formula; functional; remark; electron injection barrier [eV]
SnF4 (001) covered by CoSi2 (110); ML-r2SCAN+rVV10 with HSE06 band edges; this method failed a lab check; 0.12
R-3c Ni3C(10-14) on R-3m Bi2Te3(0001), fit 2; ML-r2SCAN+rVV10 with HSE06 band edges; this method failed a lab check; -0.56